# Properties predicted by machine learning

Crystal; Method; Remark; Work of separation [J/m²]
lithium(110) coating on β-gallia-type gallium oxide (010); ML-r2SCAN+rVV10; this method failed a lab check; 2.5
copper(111) coating on N-terminated Ti3AlN(111); ML-r2SCAN+rVV10; this method failed a lab check; 3.1
cobalt aluminide (110) coating on TiAl-terminated Ti3AlC(001); ML-r2SCAN+rVV10; this method failed a lab check; 3.3
scandium(0001) coating on diniobium carbide (01−11); ML-r2SCAN+rVV10; this method failed a lab check; 3.6
antimony(0001) coating on Al-terminated Ti2AlN(0001); ML-r2SCAN+rVV10; this method failed a lab check; 0.8
platinum(111) coating on hafnium carbide (110); ML-r2SCAN+rVV10; this method failed a lab check; 5.0
titanium aluminide (101) coating on yttrium phosphate (100); ML-r2SCAN+rVV10; this method failed a lab check; 0.9
nickel(111) coating on hafnium germanate (001); ML-r2SCAN+rVV10; this method failed a lab check; 1.3
cobalt aluminide (110) coating on rock salt-type tantalum nitride (110); ML-r2SCAN+rVV10; this method failed a lab check; 3.8
hafnium(0001) coating on β-silicon nitride-type silicon nitride (0001); ML-r2SCAN+rVV10; this method failed a lab check; 3.7
strontium(111) coating on cadmium fluoride (111); ML-r2SCAN+rVV10; this method failed a lab check; 2.0
TiN(001) on Pt-ended PtCoO2(0001) (delafossite structure); ML-r2SCAN+rVV10; this method failed a lab check; 4.1
lanthanum(111) coating on gallium nitride (11−20); ML-r2SCAN+rVV10; this method failed a lab check; 2.5
Sb(0001) on Ni2Si(210) (Co2Si structure); ML-r2SCAN+rVV10; this method failed a lab check; 1.3
Re(0001) on Mo2N(001) (anti-anatase structure); ML-r2SCAN+rVV10; this method failed a lab check; 4.2
lead(001) coating on yttrium monosilicide (111); ML-r2SCAN+rVV10; this method failed a lab check; 1.1
antimony(0001) coating on tantalum(V) nitride (011); ML-r2SCAN+rVV10; this method failed a lab check; 0.4
silver(001) coating on calcium molybdate (001); ML-r2SCAN+rVV10; this method failed a lab check; 0.5
tin(100) coating on O-terminated PtCoO2(0001); ML-r2SCAN+rVV10; this method failed a lab check; 2.4
nickel(001) coating on N-terminated ditantalum nitride (0001); ML-r2SCAN+rVV10; this method failed a lab check; 3.1
scandium trialuminide (111) coating on lithium tantalate (10−10); ML-r2SCAN+rVV10; this method failed a lab check; 1.2
platinum(001) coating on potassium bromide (110); ML-r2SCAN+rVV10; this method failed a lab check; 0.7
Cu(001) on LiTaO3(11−20) (lithium niobate structure); ML-r2SCAN+rVV10; this method failed a lab check; 1.1
nickel(001) coating on zirconium carbide (001); ML-r2SCAN+rVV10; this method failed a lab check; 3.3